formula	functional	remark	result
rhombohedral praseodymium aluminate (01-12)/γ-AgI(110) heterojunction	ML-r2SCAN+rVV10 with HSE06 band edges	4f levels left out	E_v(PrAlO3) - E_v(AgI) -1.0 eV
orthorhombic palladium disulfide (001)/hafnium oxide (010) [Pbca] heterojunction	ML-r2SCAN+rVV10 with HSE06 band edges	-	E_v(PdS2) - E_v(HfO2) 2.9 eV
cubic barium stannate (110)/orthorhombic Ba3P4(010) heterojunction	ML-r2SCAN+rVV10 with HSE06 band edges	-	E_v(BaSnO3) - E_v(Ba3P4) -2.8 eV
rhombohedral zinc hexafluorostannate (11-20)/tetragonal AlInP2(112) [zincblende (110)] heterojunction, coincidence cell 2	ML-r2SCAN+rVV10 with HSE06 band edges	-	E_v(ZnSnF6) - E_v(AlInP2) -5.0 eV
C2/m ZnV2O6(10-1) on P4mm HgTaO3(100)	ML-r2SCAN+rVV10 with HSE06 band edges	-	E_v(ZnV2O6) - E_v(HgTaO3) -1.3 eV
monoclinic manganese phosphorus trisulfide (001)/monoclinic HgCdO2(100) heterojunction	ML-r2SCAN+rVV10 with HSE06 band edges	-	E_v(MnPS3) - E_v(HgCdO2) -0.4 eV
tetragonal InGaP2(001) [zincblende (100)]/cubic zinc selenide (111)B heterojunction, coincidence cell 2	ML-r2SCAN+rVV10 with HSE06 band edges	-	E_v(InGaP2) - E_v(ZnSe) 0.5 eV
orthorhombic RuGa2(001)/ferroelectric orthorhombic hafnium oxide (100) heterojunction, coincidence cell 2	ML-r2SCAN+rVV10 with HSE06 band edges	-	E_v(RuGa2) - E_v(HfO2) 4.3 eV
P63mc AlN(10-10) on F-43m GaP(110), fit 2	ML-r2SCAN+rVV10 with HSE06 band edges	-	E_v(AlN) - E_v(GaP) -2.0 eV
rock-salt neodymium nitride (100)/orthorhombic disilicon dinitride oxide (100) heterojunction	ML-r2SCAN+rVV10 with HSE06 band edges	4f levels left out	E_v(NdN) - E_v(Si2N2O) 3.2 eV
rhombohedral thallium bismuth sulfide (10-14)/orthorhombic dicalcium germanide (011) heterojunction	ML-r2SCAN+rVV10 with HSE06 band edges	-	E_v(TlBiS2) - E_v(Ca2Ge) -0.9 eV
cubic cadmium fluoride (110)/tetragonal AlInAs2(100) [zincblende (110)] heterojunction	ML-r2SCAN+rVV10 with HSE06 band edges	-	E_v(CdF2) - E_v(AlInAs2) -4.7 eV
cubic lead sulfide (100)/hexagonal zinc oxide (11-20) heterojunction	ML-r2SCAN+rVV10 with HSE06 band edges	-	E_v(PbS) - E_v(ZnO) 1.9 eV
P-4m2 InGaAs2(100) [zincblende (110)] on R-3c GaF3(11-20)	ML-r2SCAN+rVV10 with HSE06 band edges	-	E_v(InGaAs2) - E_v(GaF3) 6.0 eV
hexagonal zinc oxide (11-20)/orthorhombic dicalcium silicide (001) heterojunction	ML-r2SCAN+rVV10 with HSE06 band edges	-	E_v(ZnO) - E_v(Ca2Si) -2.7 eV
trigonal SrGeTeO6(11-22)/tetragonal Ba3In2O6(001) heterojunction	ML-r2SCAN+rVV10 with HSE06 band edges	-	E_v(SrGeTeO6) - E_v(Ba3In2O6) -2.0 eV
orthorhombic AlInN2(010) [wurtzite (10-10)]/rhombohedral AgScO2(0001) heterojunction	ML-r2SCAN+rVV10 with HSE06 band edges	-	E_v(AlInN2) - E_v(AgScO2) -0.5 eV
I4/mmm Bi2O2Te(103) on Fm-3m PbS(100)	ML-r2SCAN+rVV10 with HSE06 band edges	-	E_v(Bi2O2Te) - E_v(PbS) -0.1 eV
rhombohedral antimony telluride (0001)/orthorhombic silver selenate (011) heterojunction	ML-r2SCAN+rVV10 with HSE06 band edges	-	E_v(Sb2Te3) - E_v(Ag2SeO4) 1.2 eV
rhombohedral silver indium oxide (01-12)/chalcopyrite silver gallium telluride (101) heterojunction	ML-r2SCAN+rVV10 with HSE06 band edges	-	E_v(AgInO2) - E_v(AgGaTe2) -1.3 eV
orthorhombic Ca3SiO(110)/antifluorite sodium telluride (110) heterojunction	ML-r2SCAN+rVV10 with HSE06 band edges	-	E_v(Ca3SiO) - E_v(Na2Te) 2.8 eV
cubic zirconia(111)/orthorhombic InGaN2(100) [wurtzite (11-20)] heterojunction, coincidence cell 3	ML-r2SCAN+rVV10 with HSE06 band edges	-	E_v(ZrO2) - E_v(InGaN2) -1.7 eV
monoclinic yttrium sulfide (10-1)/tetragonal tin monoxide (001) heterojunction	ML-r2SCAN+rVV10 with HSE06 band edges	-	E_v(Y2S3) - E_v(SnO) -1.3 eV
4H silicon carbide (11-20)/trigonal silica(10-11) heterojunction, coincidence cell 2	ML-r2SCAN+rVV10 with HSE06 band edges	-	E_v(SiC) - E_v(SiO2) 2.9 eV
cubic rubidium hydride (110)/Ruddlesden-Popper Ba2ZrS4(001) heterojunction	ML-r2SCAN+rVV10 with HSE06 band edges	-	E_v(RbH) - E_v(Ba2ZrS4) -0.4 eV
rhombohedral molybdenum disulfide (0001)/cubic copper(I) bromide (110) heterojunction	ML-r2SCAN+rVV10 with HSE06 band edges	-	E_v(MoS2) - E_v(CuBr) 0.0 eV
Amm2 KNbO3(010) on C2/m CuNbO3(110), fit 2	ML-r2SCAN+rVV10 with HSE06 band edges	-	E_v(KNbO3) - E_v(CuNbO3) -2.1 eV
hexagonal molybdenum diselenide (0001)/rhombohedral sodium bismuthate (0001) heterojunction	ML-r2SCAN+rVV10 with HSE06 band edges	-	E_v(MoSe2) - E_v(NaBiO3) 1.9 eV
Pnma CsPbBr3(010) on P21/c TaON(100)	ML-r2SCAN+rVV10 with HSE06 band edges	-	E_v(CsPbBr3) - E_v(TaON) 1.7 eV
cubic boron phosphide (110)/cubic indium phosphide (110) heterojunction	ML-r2SCAN+rVV10 with HSE06 band edges	-	E_v(BP) - E_v(InP) 0.4 eV
Cmce LaOS(201) on Fm-3m CaF2(111)	ML-r2SCAN+rVV10 with HSE06 band edges	-	E_v(LaOS) - E_v(CaF2) 5.4 eV
orthorhombic lanthanum yttrium oxide (001)/cubic strontium oxide (100) heterojunction, coincidence cell 2	ML-r2SCAN+rVV10 with HSE06 band edges	-	E_v(LaYO3) - E_v(SrO) -0.2 eV